Properties predicted by machine learning (not first-principles results)

ordered Sr3Sb0.5P1.5 (space group P21/m, no. 11), Li incorporated on the Sr sublattice (LiSr) by ML-hybrid DFT (HSE06) (remark: further charges may be stable) → transition level ε(-/0) measured from the VBM 0.24 eV
GeSiAs2 (space group P2/m), interstitial Si by ML-hybrid DFT (HSE06) (remark: further charges may be stable) → transition level ε(-/0) measured from the VBM 1.18 eV